According to ML-r²SCAN and r²SCAN+rVV10, Sr$_{2}$CaHgSe$_{4}$ (P2/m) has an ε$_{∞}$ of 6.23.
According to ML-r²SCAN, Si$_{7}$Hg$_{7}$AsRhSe$_{22}$ (Pnma) has an ε$_{∞}$ of 7.80.
At the ML-HSE06 level, K2YUSe4 (P2/m) shows an ε$_{∞}$ of 5.72.
At the ML-r²SCAN level, Sr$_{2}$GdRuO$_{6}$ (P$\bar{1}$) shows an ε$_{∞}$ of 5.59.
According to ML-HSE06, RaWTeO$_{5}$F$_{2}$ (P2$_{1}$/c) has an ε$_{∞}$ of 3.43.
At the ML-r²SCAN level, SrAcNpN$_{4}$ (I4mm) shows an ε$_{∞}$ of 9.8.
At the ML-HSE06 level, Ba$_{2}$CaF$_{6}$ (Cmce) shows an ε$_{∞}$ of 2.27.
At the ML-r²SCAN level, pirquitasite (silver zinc tin sulfide) (I$\bar{4}$) shows a r2SCAN high-frequency relative permittivity of 6.81.